{"formula": "Y₂Ir₃Ga₄Al", "sg": "P4̄m2", "xc": "ML-r²SCAN", "D(EF) [per eV per atom]": 0.53}